Pbca HfO2(010) on P4132 Mo3Al2C(100) was studied in ML-r²SCAN+rVV10 (remark: this method failed a lab check), where its work of separation equals 2.63 J/m².
Within ML-r²SCAN+rVV10, an AuBr (001) (P4_2/ncm)/SrMnO3 (100) (Pm-3m) junction (remark: this method failed a lab check) is found to have a work of separation of 0.35 J/m².
Within ML-r²SCAN+rVV10, a Mo (100) (Im-3m)/CoSi2 (111) (Fm-3m) junction, fit 3 (remark: this method failed a lab check) is found to have a work of separation of 4.55 J/m².
P-4m2 Si3Ge(112) [diamond structure (110)] on I41/amd ScPO4(110) was studied in ML-r²SCAN+rVV10 (remark: this method failed a lab check), where its work of separation equals 0.77 J/m².
P63mc AlN(10-10) on F-43m ZnTe(110) was studied in ML-r²SCAN+rVV10 (remark: this method failed a lab check), where its work of separation equals 0.81 J/m².
Within ML-r²SCAN+rVV10, Pm-3m TiIr3(110) on P63/mmc BN(0001) (remark: this method failed a lab check) is found to have a work of separation of 0.76 J/m².
Within ML-r²SCAN+rVV10, P63mc PbI2(0001) [4H polytype] on P4mm BaTiO3(110) (remark: this method failed a lab check) is found to have a work of separation of 0.28 J/m².
Within ML-r²SCAN+rVV10, a Co2Al9 (001) (P2_1/c)/ZrSiSe (001) (P4/nmm) junction (remark: this method failed a lab check) is found to have a work of separation of 1.00 J/m².